Surrogate-model predictions

GaN, Sr_Ga–H_i pair | ML-HSE06 (remark: shallow levels aren't counted) | (0/+) defect level above the top of the valence band 0.21 eV
cubic diamond (C), Mg_C–Cl_i pair | estimated HSE06 (remark: shallow levels aren't counted) | (−/0) defect level above the top of the valence band 2.66 eV
ferroelectric orthorhombic HfO2, Lu_Hf–N_i pair | ML-HSE06 (remark: shallow levels aren't counted) | (+/2+) defect level above the top of the valence band 1.37 eV
Ge, C_Ge–Te_Ge pair | estimated HSE06 (remark: shallow levels aren't counted) | (0/+) defect level above the top of the valence band 0.5 eV